formula, symmetry, case, functional, remark, result
"a-AlTaMgOxNy (Al:Ta:Mg = 47:27:26, O:N = 93:7)", -, -, ML-r²SCAN+rVV10, a learned potential made the glass, formation energy -2.97 eV/atom
CaScNi4Ge2, P21/m, (010) surface, ML-RPBE, -, adsorption energy of O by RPBE -1.47 eV
K₃LiAs₂O₇, C222₁, temperature: 300 K, ML-r²SCAN, -, isotopically pure lattice thermal conductivity 0.71 W/(m K)
"interface of AlP with In₀.₀₆₂₅Ga₀.₉₃₇₅As₀.₅P₀.₅, pseudomorphic on GaAs(001)", -, -, ML-HSE06+SOC, this method failed a lab check, hole barrier from the first layer into the second -0.75 eV
BaHf0.75Ti0.25O3/Sr0.5Pb0.5Sn0.25Ti0.75O3 on KTaO3(001), -, -, an ML model of a dielectric-dependent hybrid+SOC, this method failed a lab check, hole barrier from the first layer into the second -1.00 eV
interface between Al(001) and ZrO₂(110) (polar orthorhombic hafnia structure), -, -, ML-r²SCAN+rVV10, this method failed a lab check, work of separation 1.42 J/m²
a-Zn₀.₄₈Ge₀.₄₆B₀.₀₆O₁.₄₉, -, -, ML-r²SCAN+rVV10, a learned potential made the glass, density 4.76 g/cm³
K2EuCl4, I4/mmm, -, ML-r²SCAN+rVV10, -, predicted band gap 0.88 eV